# Neural-network predictions for known or invented materials (not first-principles results)

Calculations on monolayer antimonene on Pt3Sn(111) with ML-r2SCAN+rVV10 yield an energy per unit area to separate the interface into unrelaxed slabs of 1.66 J/m2.